To the reader: each result here is what a machine-learned model estimates the named functional would give, not a calculation or measurement. Some random noise has been added.

We report the ML-predicted HSE06 defect-defect binding energy for orthorhombic Si2N2O containing the As-on-O substitution and the Bi-on-O substitution as nearest neighbours (remark: all defects neutral) as about 0.8 eV.
In this work, the binding energy (energy released when two neutral defects form a neutral pair) for Cd occupying one Al site as a nearest neighbour of Y on the Al sublattice in LaAlO3 (R-3c) at the ML-predicted HSE06 level is 0.5 eV.
In ML-predicted HSE06, the neutral-pair binding energy associated with a complex of an interstitial Fe atom and C on the O sublattice at nearest-neighbour separation in BeO is about 6.62 eV.
The pair dissociation energy (energy needed to split the neutral pair into isolated neutral defects) for a single P vacancy adjacent to the Re-on-In substitution in InP, according to ML-predicted HSE06, is 0.00 eV.
The binding energy (drop in energy from two distant neutral defects to one neutral pair) obtained with ML-predicted HSE06 for a complex of Ta on the Hf sublattice and interstitial Na at nearest-neighbour separation in HfO2 (Pca21) is 1.0 eV.
If you need the defect-pair binding energy (all species neutral, positive for attraction) for a defect pair in HfO2 (Pca21) with substitutional Te on the O site next to a single Nb interstitial, ML-predicted HSE06 gives 1.13 eV.
The ML-predicted HSE06 number for the binding energy of bulk hexagonal BN containing the Zr_i defect and a single Bi atom replacing B as nearest neighbours (remark: all defects neutral) is about 3.0 eV.
At the ML-predicted HSE06 level, the pairwise binding energy for the P-on-O substitution adjacent to a single B atom replacing Be in BeO (P63mc) (remark: all defects neutral) is 6.1 eV.
Turning to one W atom in place of a host Ge atom in the first coordination shell of an interstitial Na atom in GeO2 (P42/mnm), the ML-predicted HSE06 pair dissociation energy (energy needed to split the neutral pair into isolated neutral defects) amounts to 2.2 eV.
